ML-r2SCAN meta-GGA predicts that rhombohedral UTh3N6 (No. 148) has a bulk elastic modulus of 163 GPa. ML-r²SCAN with HSE06 band edges gives a Ti2Pd/β-Ga2O3 (-201) Schottky contact (remark: this method failed a lab check) an electron Schottky barrier of -0.3 eV. ML-r2SCAN meta-GGA gives Si0.52Mg0.31La0.17O1.376N0.153 glass (remark: a learned potential made the glass) a formation energy E_f of -2.9 eV atom⁻¹. ML-r²SCAN+rVV10 predicts that a single selenium impurity atom in rhombohedral antimony (Sb) (No. 166) has a solution energy relative to the elemental solute of -0.1 eV.